ML estimates for materials that may not exist:

We ran an ML model of a dielectric-dependent hybrid with spin–orbit coupling on the junction between Ba0.5Pb0.5TiO3 and AgNbO3, strained to BaTiO3 (001) (remark: this method failed a lab check) and found that its band offset VBM(Ba0.5Pb0.5TiO3) − VBM(AgNbO3) is 0.1 eV.
We ran an ML model of a dielectric-dependent hybrid with spin–orbit coupling on the junction between LaLuO3 and YSc0.5In0.5O3, strained to BaSnO3 (001) (remark: this method failed a lab check) and found that its band offset VBM(LaLuO3) − VBM(YSc0.5In0.5O3) is 0.3 eV.
When the junction between β-Al1.5Ga0.5O3 and β-Al0.5In0.5GaO3, strained to β-Al0.25Ga1.75O3 (−201) is calculated with an ML model of a dielectric-dependent hybrid with spin–orbit coupling (remark: this method failed a lab check), the band offset VBM(β-Al1.5Ga0.5O3) − VBM(β-Al0.5In0.5GaO3) is -0.8 eV.
We ran an ML model of a dielectric-dependent hybrid with spin–orbit coupling on the junction between SrZr0.25Sn0.75O3 and La0.5Y0.5LuO3, strained to Ba0.5Ca0.5HfO3 (001) (remark: this method failed a lab check) and found that its band offset VBM(SrZr0.25Sn0.75O3) − VBM(La0.5Y0.5LuO3) is -1.1 eV.